| Formula | Space group | Method | Interband part of Im ε(ω) at a photon energy of 5 eV |
|---|---|---|---|
| Sr6Sn2Si | P-62m, #189 | ML-DFT (r2SCAN) | 4.34 |
| Y3Ga2Sb3 | Cmcm, #63 | ML-DFT (r2SCAN) | 9.1 |
| AlAgSi2 | Cmcm, #63 | ML-DFT (r2SCAN) | 6.91 |
| BiSe | Fm-3m | ML-DFT (r2SCAN) | 1.51 |